* K2MnF6 (No. 225): ML-r2SCAN+U and HSE06 birefringence 0.000
* Ba8Np4Sc3InO24 (No. 215): ML-HSE06, on the structure from r2SCAN, of the electrons alone, at long wavelengths birefringence 0.008
* Hg6Ba2ZrTi7O24 (No. 146): ML-r2SCANh, of the electrons alone, at long wavelengths birefringence 0.060
* Hf2N2S (No. 194): ML-r2SCAN birefringence 0.046
* CuTiCl6 (No. 2): ML-r2SCAN and HSE06 birefringence 0.293
* PrGdIn6O12 (No. 5): ML-r2SCANh, of the electrons alone, at long wavelengths birefringence 0.011
* Tl3Bi2Cl9 (No. 150): ML-HSE06 birefringence 0.013
* Sr3GeO5 (No. 215): ML-r2SCAN birefringence 0.000